Machine-learning estimates, not calculations

{"compound": "Fm-3m GdSb (100)/6H SiC (0001)B", "method": "ML-r²SCAN+rVV10", "remark": "this method failed a lab check: work of separation", "work of separation W_sep [J/m^2]": 2.44}
{"compound": "Pm-3m NiAl (111)/P21/m MoTe2 (001)", "method": "ML-r²SCAN+rVV10", "work of separation W_sep [J/m^2]": 1.26}
{"compound": "P213 RhSi (100)/Fm-3m Li2Te (110)", "method": "ML-r²SCAN+rVV10", "remark": "this method failed a lab check: work of separation", "work of separation W_sep [J/m^2]": 0.84}
{"compound": "Pnma PdGe (011)/I41/amd YSi2 (001)", "method": "ML-r²SCAN+rVV10", "work of separation W_sep [J/m^2]": 1.77}
{"compound": "I4/mcm Ta2Si(112) on Pm-3m RuAl(100)", "method": "ML-r²SCAN+rVV10", "work of separation W_sep [J/m^2]": 6.21}
{"compound": "I-4 Cu2ZnSnS4 (100)/Fd-3m Si (100)", "method": "ML-r²SCAN+rVV10", "work of separation W_sep [J/m^2]": 1.96}
{"compound": "P4/mmm FePt (101)/Pm-3m YMg (100)", "method": "ML-r²SCAN+rVV10", "work of separation W_sep [J/m^2]": 3.39}
{"compound": "P63/mmc CuS (0001)/Fm-3m HfN (100)", "method": "ML-r²SCAN+rVV10", "work of separation W_sep [J/m^2]": 2.5}
{"compound": "P4/mbm V3B2 (201)/Cmcm Al2TiO5 (010)", "method": "ML-r²SCAN+rVV10", "remark": "this method failed a lab check: work of separation", "work of separation W_sep [J/m^2]": 1.83}
{"compound": "P4/mbm Hf3Ge2 (110)/Fm-3m Rb2TeCl6 (110)", "method": "ML-r²SCAN+rVV10", "remark": "this method failed a lab check: work of separation", "work of separation W_sep [J/m^2]": 1.75}
{"compound": "I4/mmm TiGa3(001) on Fm-3m SrTe(100)", "method": "ML-r²SCAN+rVV10", "remark": "this method failed a lab check: work of separation", "work of separation W_sep [J/m^2]": 0.75}
{"compound": "Fdd2 PtF4 (010)/F-43m AgI (100)", "method": "ML-r²SCAN+rVV10", "work of separation W_sep [J/m^2]": 1.09}
{"compound": "Fddd TiSi2 (001)/Im-3m Ta (100)", "method": "ML-r²SCAN+rVV10", "work of separation W_sep [J/m^2]": 4.17}
{"compound": "I4/mmm TaNi2 (001)/I41/amd BaCu2O2 (001)", "method": "ML-r²SCAN+rVV10", "remark": "this method failed a lab check: work of separation", "work of separation W_sep [J/m^2]": 2.03}
{"compound": "Fm-3m TaN (100)/P4/mmm TiAlN2 (001) [rock salt (100)]", "method": "ML-r²SCAN+rVV10", "work of separation W_sep [J/m^2]": 1.78}
{"compound": "Pm-3n Nb3Au (111)/P63mc ZnS (0001)B", "method": "ML-r²SCAN+rVV10", "remark": "this method failed a lab check: work of separation", "work of separation W_sep [J/m^2]": 2.53}